rhombohedral Si2O3F2 [R-3, #148] by ML-r2SCAN+rVV10 => G-modulus 16.9 GPa
monoclinic Sr6N3Cl2F [C2/m, #12] by ML-DFT-r2SCAN => G-modulus 31.6 GPa
trigonal Ti9O2N4 [P-3c1, #165] by ML-DFT-r2SCAN => G-modulus 134 GPa
tetragonal Sr2Zn4Ge3Bi [P-4m2, #115] by ML-DFT-r2SCAN => G-modulus 27.6 GPa
La5TiAgSn2Bi3 [P4/nmm] by ML-DFT-r2SCAN => G-modulus 29.6 GPa
monoclinic SmEr3S6 [P21/m, #11] by ML-DFT-r2SCAN => G-modulus 39.6 GPa
tetragonal Ag14RuIn [P4/mmm, #123] by ML-DFT-r2SCAN => G-modulus 30.7 GPa
tetragonal Nb3Se2 [I4/mmm, #139] by ML-r2SCAN+D4 => G-modulus 43.2 GPa
orthorhombic Ca5Zn2Sn5 [Immm, #71] by ML-DFT-PBEsol => G-modulus 27.3 GPa
orthorhombic La4MnCoMoP2 [Amm2, #38] by ML-DFT-r2SCAN => G-modulus 31.5 GPa
cubic ScPd3 [Pm-3m, #221] by ML-DFT-PBEsol => G-modulus 67 GPa
monoclinic Fe3OF8 [Cc, #9] by ML-r2SCAN+U => G-modulus 34.0 GPa
rhombohedral KScGeO4 [R-3m, #166] by ML-r2SCAN+U+rVV10 => G-modulus 45.5 GPa
monoclinic Mg18Hg17InS36 [C2, #5] by ML-DFT-r2SCAN => G-modulus 15.5 GPa
orthorhombic CaSbS2F [Pca21, #29] by ML-r2SCAN+rVV10 => G-modulus 19.6 GPa
cubic Pd5Te4 [Pm-3n, #223] by ML-DFT-r2SCAN => G-modulus 18.1 GPa
orthorhombic CoNi4Cu [Pmmm, #47] by ML-DFT-r2SCAN => G-modulus 92 GPa
TaNiRhZn [I-4m2] by ML-DFT-r2SCAN => G-modulus 70 GPa
rhombohedral Zr2V3Rh [R-3m, #166] by ML-r2SCAN+rVV10 => G-modulus 67 GPa
orthorhombic Pa4Sb7Pd [F222, #22] by ML-DFT-r2SCAN => G-modulus 42.6 GPa
tetragonal NbNi3 [I4/mmm, #139] by ML-r2SCAN+rVV10 => G-modulus 99 GPa
LaAgGa3 [I4mm] by ML-DFT-r2SCAN => G-modulus 40.3 GPa
Y6NbAl4In5Pd3 [I4/mmm] by ML-DFT-r2SCAN => G-modulus 48.2 GPa
orthorhombic NiTe6PdPt2O2 [Immm, #71] by ML-DFT-r2SCAN => G-modulus 23.4 GPa